According to ML-r²SCAN + spin-orbit coupling, Gd1 H1 Na1 Sb1 [R-3m, No. 166] has a spin splitting ΔCB of 0 meV. At the ML-r²SCAN + spin-orbit coupling level, C14H14Mo [Cc, No. 9] shows a spin splitting ΔCB of 0 meV. At the ML-r²SCAN + spin-orbit coupling level, K2TlInF6 [Fm-3m] shows a spin splitting ΔCB of 0 meV. According to ML-r²SCAN + spin-orbit coupling, C19H17N [R3m, No. 160] has a spin splitting ΔCB of 0 meV. According to ML-r²SCAN + spin-orbit coupling, Lu1 N2 O1 Ta1 [P4/ncc, No. 130] has a spin splitting ΔCB of 0 meV. According to ML-r²SCAN + spin-orbit coupling, Br1 Cs1 O2 S1 [Pmmn, No. 59] has a spin splitting ΔCB of 0 meV. According to ML-r²SCAN + spin-orbit coupling, O9 Pb2 Sc2 Sr1 U1 [P1, No. 1] has a spin splitting ΔCB of 30 meV. At the ML-r²SCAN + spin-orbit coupling level, C15H20O4S [P-1, No. 2] shows a spin splitting ΔCB of 0 meV.